ML-PBEsol predicts that BiNiTe (Pmn2₁) has a Fermi-level density of states of 0.6 per eV per atom.
ML-r2SCAN gives Ga₂Al₈Ag (P4/mmm) a Fermi-level density of states of 0.36 per eV per atom.
ML-r2SCAN gives SrMgSc (P-6m2) a Fermi-level density of states of 0.9 per eV per atom.
ML-r2SCAN gives LaAu₂Al₂ (I4/mmm) a Fermi-level density of states of 0.50 per eV per atom.
ML-r2SCAN gives VNi₂Pt (I4̄m2) a Fermi-level density of states of 0.7 per eV per atom.
ML-r2SCAN gives Zr₂NbAl (P4/mmm) a Fermi-level density of states of 1.0 per eV per atom.
ML-r2SCAN predicts that Ta₄AlGeC₂ (P6̄m2) has a Fermi-level density of states of 0.33 per eV per atom.
ML-r2SCAN gives Ba₂Ni₂Sn₃Se (Pmma) a Fermi-level density of states of 0.47 per eV per atom.